Machine-learning estimates for known or invented materials (not calculations).

ML-r2SCAN meta-GGA gives a single Cu ↔ Pd site swap in CuPd4La2Sb3 (P-4m2, #115) (charge: 0) a ΔE for site exchange of a nearby atom pair of 0.15 eV.